Surrogate-model predictions for materials that may not exist

With ML-DFT (r2SCAN), we obtain for Sc3Si2 (space group Cmmm) a shear modulus of 63 GPa. Calculations on Sr₃RaV₂O₉ (space group #164) with ML-r²SCAN+U and HSE06 yield an electronic permittivity of 4.92.